Within ML-DFT (r2SCAN), ScZrTiAl (space group P4/nmm, no. 129) is found to have a R at λ = 633 nm of 59.6 %.

Within ML-r²SCAN+U, Co₃OF₅ (space group Cm, no. 8) is found to have a predicted minimum vertical gap between the valence and conduction bands of 1.32 eV.

Within ML-r²SCAN+rVV10, Fm-3m CoSi2(111) on P213 CoSi(100) is found to have a work function of CoSi₂ minus that of CoSi of 0.58 eV.

Within ML-r²SCAN+rVV10 shifted to the HSE06 gap, Ba₂PaAs₃ (space group C2/m, no. 12) is found to have a 589 nm birefringence of 0.36.

Within ML-r²SCAN+rVV10, C₁₄H₁₄CdAs₄O₄ (space group Iba2, no. 45) is found to have a V/N of 11.8 Å³ per atom.

LaPtTi2 (space group Cc) was studied in ML-DFT (r2SCAN), where its absorptive part of the interband relative permittivity at 2 eV equals 22.6.

Within ML-DFT (r2SCAN), CuZnGe₂O₆ (space group C2/c, no. 15) is found to have a polaron effective mass m*_p (electron) of 3.67 m0.

Cs2Y2SnS6 (space group C2/m) was studied in ML-r²SCAN+rVV10, where its formation energy E_f calculated with spin–orbit coupling (SOC) equals -1.72 eV/atom.

Ce₃NbS (space group Pm3̄m, no. 221) was studied in ML-DFT (r2SCAN), where its formation energy E_f calculated with spin–orbit coupling (SOC) equals -0.72 eV/atom.

NbCu2Ga (space group P4/mmm) was studied in ML-DFT (r2SCAN), where its transverse sound velocity equals 2.68 km/s.

Within ML-r²SCAN+rVV10, LiRaSb (space group P6₃/mmc, no. 194) is found to have a conduction-band effective mass parallel to the ab plane of 0.33 m0.

BaLa₃Cu₂N₄ (space group Cm, no. 8) was studied in ML-DFT (r2SCAN), where its unscreened plasma energy (minimum over polarisation directions) equals 1.06 eV.

Gd₇RhCl₁₂ (space group R3̄, no. 148) was studied in ML-r²SCAN+rVV10, where its cohesive energy equals 4.81 eV/atom.

Within ML-hybrid DFT (HSE06), Na₂AgNdCl₆ (space group Fm3̄m, no. 225) (remark: 4f levels left out) is found to have a predicted minimum vertical gap between the valence and conduction bands of 5.23 eV.

Within ML-r²SCAN+rVV10, Sb₆As₂PSe₃ (space group C2/m, no. 12) is found to have a R at λ = 633 nm of 66.7 %.

the junction between GaSb₀.₅As₀.₅ and In₀.₆₈₇₅Al₀.₃₁₂₅As₀.₁₂₅P₀.₈₇₅, coherently strained to (001)-oriented GaSb was studied in ML-HSE06+SOC, where its predicted band gap of In₀.₆₈₇₅Al₀.₃₁₂₅As₀.₁₂₅P₀.₈₇₅ equals 1.15 eV.